BaCa5Pd2 (Immm) by ML-r2SCAN => product of resistivity and electron mean free path along the least favourable axis 32.7 ×10⁻¹⁶ Ω m²
LaBaS2F (P4/nmm) by ML-r2SCAN+rVV10 => transverse acoustic velocity 1.79 km/s
CuBaC2P3 (P21/m) by ML-r2SCAN => mdh* 1.46 mₑ
YZr7Ti4Pt8 (P4/mbm) by ML-r2SCAN => min. plasma freq. 1.54 eV
WMoNiIn2ZnO12 (R3), at 300 kelvin by ML-r2SCAN+U => lattice thermal conductivity κL for 100 nm grains 2.00 W/mK
AlZn2PN4 (P4mm), at 300 kelvin by ML-r2SCAN => median relaxation time τ of the heat carriers 70 ps
NiCu3F8 (P1) by ML-r2SCAN+U shifted to the HSE06 gap => refractive index at 589 nm 1.59
PtPdV2 (P4/mmm) by ML-r2SCAN => P-wave velocity VP 5.28 km/s
Ga11CoGe (P4/nmm) by ML-r2SCAN => magnitude of the spin polarization at the Fermi level 2.3 %
Zn2MgO3 (Cc), at 300 kelvin by ML-r2SCAN => 90% thermal conductivity accumulation frequency 158 1/cm
Mg4Si3Ag6Rh2Se10S6 (C2) by ML-r2SCAN => ΘD from the first moment of the phonon DOS 364 K
ThK2O3 (C2/c) by ML-r2SCAN => Young's modulus (Y) 72 GPa